## Rh(111) on MgF2(110) (rutile structure)
ML-r2SCAN+rVV10 with HSE06 band edges results
ΦBn: 3.3 eV

## PdZr on amorphous Al2O3
ML-r²SCAN results
remark: a learned potential made the glass
ideal work of separation with unrelaxed surfaces: 2.8 J m-2

## ScPd contact to ZnO(000-1)
ML-r2SCAN with HSE06 band edges results
remark: this method failed a lab check
ΦBn: 0.0 eV

## crystalline V3WN4 on a-Al2O3, with 7 O/nm² at the interface
ML-r²SCAN results
remark: a learned potential made the glass
ideal work of separation with unrelaxed surfaces: 2.9 J m-2

## SrYInCl6 (P-31c)
ML-r²SCAN results
ε_elec from r2SCAN: 3.0

## LaGa2 contact to AlSb(110)
ML-r2SCAN with HSE06 band edges results
remark: this method failed a lab check
ΦBn: 0.8 eV

## VPd3 contact to InGaP2(110)
ML-r2SCAN with HSE06 band edges results
remark: this method failed a lab check
ΦBn: 0.9 eV

## Ti4ZnAlN2 (P-6m2), (10-10) surface
ML-r²SCAN results
meta-GGA (r2SCAN) adsorption energy for *O: -2.7 eV

## Cd4TeO3(100) surface (Pmn2_1)
ML-r2SCAN+rVV10 results
surface energy per unit area: 0.6 J m-2

## ordered CuIn0.5Al0.5Te2 (I-4), bismuth at the tellurium position (Bi_{Te})
ML-r2SCAN+rVV10 with HSE06 band edges results
remark: further charges may be stable
(0/-1) defect level above the top of the valence band: 0.4 eV

## W2CuSn(10-1) surface (P2_1/m)
ML-r²SCAN results
surface energy per unit area: 1.1 J m-2

## MoOF3 (C2/m)
ML-r2SCAN+U+rVV10 results
effective hole mass: 3 m0